According to ML-RPBE, the (103) surface of TmIr2P2 (space group I4/mmm) has an energy of hydrogen adsorption with the revised Perdew–Burke–Ernzerhof (RPBE) functional of -0.03 eV. According to ML-BEEF-vdW, on RPBE's structures, a trigonal Mn3In(10-10) slab (space group P321) has an OH adsorption energy (BEEF-vdW) of -0.80 eV. At the ML model of the study of adsorption in HSE06+D4 (starting from r²SCAN's structures) level, an orthorhombic BaSe2Al(001) slab (space group Pmmn) shows a ΔE_H* (HSE06+D4) of 0.23 eV. According to ML-RPBE, the (33-1) surface of Pr2SnSi2Se8 (space group Cc) has an energy of chlorine adsorption with the revised Perdew–Burke–Ernzerhof (RPBE) functional of -0.52 eV. According to ML-DFT-r2SCAN, a cubic Pt4Pd3(110) slab (space group I-43d) has a CO adsorption energy (r2SCAN) of -2.10 eV. At the ML-RPBE level, a tetragonal Ni9AlSb2(001) slab (space group P4/mmm) shows an energy of hydrogen adsorption with the revised Perdew–Burke–Ernzerhof (RPBE) functional of -0.59 eV. According to ML-DFT-r2SCAN, a tetragonal Sr3Ni2O7(001) slab (space group I4/mmm) has a H2O adsorption energy (r2SCAN) of -0.75 eV. At the ML model of the study of adsorption in HSE06+D4 (starting from r²SCAN's structures) level, the (100) surface of B12Ni6Te (space group Im-3) shows a ΔE_Cl* (HSE06+D4) of -1.48 eV. At the ML-RPBE level, the (102) surface of Al2RuBe (space group P4/mmm) shows a RPBE adsorption energy of OH of -1.05 eV. At the ML model of the study of adsorption in HSE06+D4 (starting from r²SCAN's structures) level, a rhombohedral Hf2Bi2P(0001) slab (space group R-3m) shows a ΔE_H* (HSE06+D4) of 0.77 eV. At the ML model of the study of adsorption in HSE06 (starting from r²SCAN+rVV10's structures) level, the (11-20) surface of ScMn2Ge (space group P63/mmc) shows a hybrid-DFT (HSE06) adsorption energy for *O of -2.43 eV. At the ML-RPBE level, a tetragonal Mg3Pt4Cu(112) slab (space group I4/mmm) shows an energy of hydrogen adsorption with the revised Perdew–Burke–Ernzerhof (RPBE) functional of -0.54 eV.